Approximate values: calculated results with some random noise added.

The approximate r²SCAN+rVV10 with HSE06 band edges result for the E_v(RbI) - E_v(Mg3P2) of the RbI (100)/Mg3P2 (100) interface is -1.25 eV.
Approximate DFT-r2SCAN | diffusion of yttrium-site gallium via yttrium vacancies in bixbyite Y2O3 (q=-3) | energy of the highest saddle point for an impurity jump | 1.12 eV
In approximate r²SCAN+rVV10 with HSE06 band edges, the hole injection barrier associated with K (110) deposited on Sc2Se3 (001) (remark: this method failed a lab check: a barrier's change between two metals on one substrate) is 1.03 eV.
For a hafnium–germanium defect pair (Hf_Al–Ge_Al) in alpha-Al2O3, approximate DFT-HSE06 gives the trap depth E_c − E_t (2+/0) as 3.38 eV.
For the metastable trap depth E_c − E_t (0/1−) of N on As's site next to O on As's site in zinc-blende GaAs (F-43m) (remark: the host may rearrange around N_As–O_As(-1)), approximate DFT-HSE06 yields about 0.06 eV.
The approximate DFT-r2SCAN value of the energy change on moving the impurity from the main interface site to the arsenic site in the eighth atomic layer of GaAs for oxygen substituted for arsenic at the interface of In0.25Ga0.75As grown on GaAs(001) (1.56×10¹⁴ cm⁻²) is about 0.30 eV.
Checked the approximate r²SCAN+rVV10 with HSE06 band edges E_c(NdSe2) - E_c(CaGa2As2) for the NdSe2 (10-2)/CaGa2As2 (10-14) interface (remark: 4f levels left out) and got about -0.6 eV.
The approximate DFT-HSE06 prediction for the pair binding energy for neutral defects (positive if bound) of a beryllium–calcium defect pair (Be_i–Ca_Ga) in α-GaN is 4.32 eV.
In the case of a selenium–oxygen defect pair (Se_As–O_As) in zinc-blende GaAs (remark: the host may rearrange around O_As–Se_As(0)), the pair binding energy for neutral defects (positive if bound) from approximate DFT-HSE06 is 0.9 eV.
For a niobium–fluorine defect pair (Nb_Ti–F_O) in rutile TiO2 (remark: sensitive to the host's soft mode), the pair binding energy for neutral defects (positive if bound) expected from approximate DFT-HSE06 is -0.22 eV.
When Cl migration by the interstitial mechanism in Al2O3 (C2/m, θ-phase, charge -1) is treated with approximate DFT-HSE06, the migration barrier E_m in the [0 1 0] direction is 0.74 eV.
For the pair binding energy for neutral defects (positive if bound) of F on S's site next to Nb on Mo's site in 2H-MoS2 (P63/mmc), approximate DFT-HSE06 yields about 1.57 eV.
The E_rel of an interstitial in the Si0.5Ge0.5 interior vs. the main interface site for the Si0.5Ge0.5/Si(001) interface containing Cu interstitials (1.69×10¹⁴ cm⁻²) (remark: another sort of site lies lower; the alloy is an ordered stand-in), according to approximate DFT-r2SCAN, is about 0.30 eV.
Entry for P-6m2 TaN(10-11) on P-3m1 Ge2Sb2Te5(0001) (remark: this method failed a lab check: work of separation): approximate r²SCAN+rVV10 separation work = about 1.89 J/m².
The approximate DFT-HSE06 result for the trap depth E_c − E_t (0/1−) of Mg on Si's site next to interstitial H in alpha-quartz SiO2 (P3221) is 6.10 eV.
Here the upper limit of the migration energy for three-dimensional diffusion for Ar migration by the interstitial mechanism in SiO2 (P3221, α-quartz, charge 0) is given by approximate DFT-r2SCAN as about 1.40 eV.
In this work, the pair binding energy for Fermi energy at mid-gap (positive if bound) for vanadium at an interstitial site next to gold on a lattice site in diamond cubic Si at the approximate DFT-HSE06 level is 1.7 eV.
Property: electron injection barrier; system: Zr5Ge3 on 4H-SiC(000-1) (remark: this method failed its lab check); approximate r²SCAN with HSE06 band edges value: about 0.8 eV.
